Machine-learning estimates, not calculations

Formula; Symmetry; System; Method; Remark; Transition level above valence band (-2/-4) [eV]
monoclinic HfO2; P21/c; Sc on Hf's site next to interstitial N; ML-predicted HSE06; shallow levels aren't counted; 3.94